Crystal & Functional & Remark & Electron barrier from the first layer into the second [eV] \\
\hline
Cd$_{0.25}$Mg$_{0.75}$Se$_{0.6875}$Te$_{0.3125}$–InAlAs (In content 37.5%) heterointerface on a (001) Hg$_{0.25}$Mg$_{0.75}$Se substrate & ML-HSE06+SOC & this method failed a lab check & -0.07 \\